Estimated by a model fitted to DFT

ML-predicted HSE06 run on hafnium oxide (HfO2) (P2_1/c), vacancy-mediated In diffusion on the Hf sublattice, monoclinic, charge state -5 finished: migration barrier = 2.36 eV
estimated HSE06 run on 3C-SiC, Hf–W complex (HfC–WC) finished: complex binding energy for Hf_C⁺¹ + W_C⁺² ⇌ (Hf_C-W_C)⁺³ (> 0 is attractive) = -0.25 eV
ML-estimated r2SCAN run on zirconium oxide (ZrO2) (P2_1/c), Co_i diffusion, monoclinic, charge state +3 finished: migration barrier = 3.41 eV
ML-predicted HSE06 run on hexagonal GaN, Ge–Ga complex (Ge_Ga–Ga_i) (remark: shallow levels aren't counted) finished: charge-state transition level (+2/+4) under the CBM = 1.85 eV